Formula; Space group; Theory; r2SCAN band gap without spin-orbit coupling [eV]
trigonal CsNaCeCl6; P-31c; ML-r2SCAN meta-GGA; 2.0
monoclinic Lu4Ta9Nb3O36; P21/m; ML-r2SCAN meta-GGA; 3.3
triclinic SrLaCuO3; P1; ML-r2SCAN meta-GGA; 2.6
monoclinic Cs2BaIrCl7; C2/m; ML-r2SCAN meta-GGA; 2.2
orthorhombic Na2LiAgSe2; Ibam; ML-r2SCAN meta-GGA; 1.7
monoclinic RbKPtF6; C2; ML-r2SCAN meta-GGA; 3.2
trigonal MgZn4Te5; P3m1; ML-r2SCAN meta-GGA; 1.9
orthorhombic NaAcP2S7; P212121; ML-r2SCAN meta-GGA; 2.9
monoclinic CaGa2Si2O8; C2/c; ML-r2SCAN meta-GGA; 4.7
K2Mg2O3; C2/m; ML-r2SCAN meta-GGA; 3.3
Ba3Pa2CoS3O6; P-3m1; ML-r2SCAN meta-GGA; 1.3
Rb2S5; Cm; ML-r2SCAN meta-GGA; 1.9
tetragonal Sr4TeS5; I4; ML-r2SCAN meta-GGA; 1.2
hexagonal BiHS; P-6m2; ML-r2SCAN meta-GGA; 1.3
triclinic CsKSnS3; P-1; ML-r2SCAN meta-GGA; 2.8
hexagonal Sc2(HPO3)3; P63/m; ML-r2SCAN meta-GGA; 5.5
C6H6SrN10O2S; P-1; ML-r2SCAN meta-GGA; 3.3
rhombohedral Be3CO; R-3; ML-r2SCAN meta-GGA; 2.1
monoclinic MgScSN; C2/m; ML-r2SCAN meta-GGA; 1.8
monoclinic Rb3TlSc2S6; C2/m; ML-r2SCAN meta-GGA; 1.5
monoclinic Ba4PbZn2Ge3O14; P21; ML-r2SCAN meta-GGA; 2.2
hexagonal Sr16Ca3PbS20; P63mc; ML-r2SCAN meta-GGA; 2.6
KLiZrSe11S; C2/c; ML-r2SCAN meta-GGA; 1.3
monoclinic CdH2Cl2; C2/m; ML-r2SCAN meta-GGA; 4.7